Machine-learning estimates, not calculations

Task: estimate the ML-predicted r2SCAN+rVV10 result for a Fm-3m Cu(111)/P63mc GaN(10-10) junction (remark: this method failed a lab check: work of separation).
Answer: work of separation (WoS) 1.99 J m-2